Surrogate-model predictions

* YF3 (Pnma), vacancy-mediated As diffusion, orthorhombic, on F's site, paired with a vacancy of F, charge +1: estimated r2SCAN hopping barrier for long-range diffusion 2.07 eV
* In0.5Ga0.5As, with In and Ga in alternate (001) planes (the real alloy is mostly random), +2 state of Pt_i: ML-predicted HSE06 migration enthalpy 0.8 eV
* Al2O3 (C2/m), +2 state of Ag in interstitial configuration, θ-phase: estimated r2SCAN migration barrier 0.43 eV
* zircon, ZrSiO4, O-site C with an adjacent O vacancy [-2]: ML-r2SCAN migration barrier 3.89 eV
* MgO (Fm-3m), Fe in interstitial configuration in the +1 charge state, rock-salt: surrogate r2SCAN long-range migration barrier 0.35 eV
* quartz-type GeO2, Pd interstitial carrying total charge +1: ML-estimated r2SCAN rate-limiting migration barrier 0.49 eV
* CdTe (F-43m), interstitial P diffusion, zinc-blende, charge -1: ML-estimated HSE06 migration barrier 0.81 eV
* hexagonal La2O3, La-site Li with an adjacent La vacancy [-5]: ML-predicted r2SCAN kinetic barrier to long-range diffusion 1.23 eV
* zinc-blende GaSb, vacancy-assisted Ta on Ga sites (with V_Ga) in charge state -1: ML-predicted HSE06 migration barrier 1.99 eV
* TaN (P-6m2), In_N + V_N complex, WC-type: ML-r2SCAN rate-limiting migration barrier 5.23 eV
* YOF, Cr atom at an interstitial site in the +1 charge state, rhombohedral: ML-HSE06 energy barrier for diffusion (excluding formation) 1.86 eV
* Si3N4 (P63/m), Zn in interstitial configuration, q = +2, β-phase: ML-r2SCAN diffusion barrier 0.04 eV